Estimated by a model fitted to DFT

h-boron nitride, iron interstitial complexed with a carbon interstitial by surrogate HSE06 hybrid DFT (remark: shallow levels aren't counted) -> (2+/+) thermodynamic transition level above the valence band edge 0.48 eV
wurtzite zinc oxide (space group No. 186), rhenium replacing zinc complexed with carbon replacing zinc by ML-predicted HSE06 hybrid DFT -> E_b (Fermi energy at the conduction band edge, isolated defects minus complex) 0.87 eV
m-hafnium oxide, copper interstitial complexed with tungsten replacing hafnium by ML-predicted HSE06 hybrid DFT (remark: shallow levels aren't counted) -> acceptor ionization energy (0/−) 4.86 eV
monoclinic ZrO2 (space group P21/c), P on Zr's site next to a vacancy of O by estimated HSE06 hybrid DFT (remark: shallow levels aren't counted) -> (2−/3−) thermodynamic transition level above the valence band edge 4.88 eV
zinc-blende SiGe, silicon interstitial complexed with arsenic replacing silicon, an ordered alloy by estimated HSE06 hybrid DFT (remark: shallow levels aren't counted) -> (3+/+) thermodynamic transition level above the valence band edge 0.1 eV
B1 magnesium oxide, indium replacing magnesium complexed with boron replacing magnesium by ML-HSE06 hybrid DFT -> E_b ((B_Mg-In_Mg) (q = 0) from B_Mg (q = 0) + In_Mg (q = 0), isolated defects minus complex) 1.43 eV
β-silicon nitride, rhenium replacing silicon complexed with beryllium replacing silicon by estimated HSE06 hybrid DFT -> E_b (Fermi energy at mid-gap, isolated defects minus complex) 1.51 eV
diamond cubic silicon, nitrogen interstitial complexed with a vanadium substitutional by surrogate HSE06 hybrid DFT -> E_b (neutral defects, isolated defects minus complex) 1.51 eV
2H-molybdenum disulfide (space group No. 194), chlorine interstitial complexed with a molybdenum vacancy defect by surrogate HSE06 hybrid DFT -> E_b ((Vac_Mo-Cl_i) (q = -1) from Vac_Mo (q = -2) + Cl_i (q = +1), isolated defects minus complex) 2.49 eV
rhombohedral lanthanum aluminate, aluminum vacancy defect complexed with boron replacing aluminum by ML-HSE06 hybrid DFT -> E_b (Fermi energy at the valence band edge, isolated defects minus complex) -0.14 eV
HfZrO4 (space group Pc), As migration by the interstitial mechanism, ordered ferroelectric, charge +1 by ML-r2SCAN meta-GGA -> migration barrier 1.23 eV
4H-silicon carbide (space group No. 186), tellurium replacing carbon complexed with magnesium replacing silicon by ML-predicted HSE06 hybrid DFT -> E_b (Fermi energy at the conduction band edge, isolated defects minus complex) 1.15 eV